Predictions of a model fitted to DFT (not first-principles results)

Calculations on orthorhombic Sr2Si2Sb2Pt5W5 (space group Pmm2) with ML-r²SCAN yield a predicted band gap of 0.00 eV.